At the ML-r2SCAN+U+rVV10 shifted to the HSE06 gap level, PO(SO4) (space group P-42m) shows an onset of direct absorption at 10 per μm of 5.99 eV. According to ML-r2SCAN shifted to the HSE06 gap, YP5O14 (yttrium pentaphosphate) (space group C2/m) has an onset of direct absorption at 10 per μm of 8.90 eV. According to ML-r2SCAN shifted to the HSE06 gap, ScGeO5B (space group Cc) has an onset of direct absorption at 10 per μm of 6.63 eV. According to ML-r2SCAN+U shifted to the HSE06 gap, ZnMgSiO4 (space group P2_1/c) has an onset of direct absorption at 10 per μm of 6.73 eV.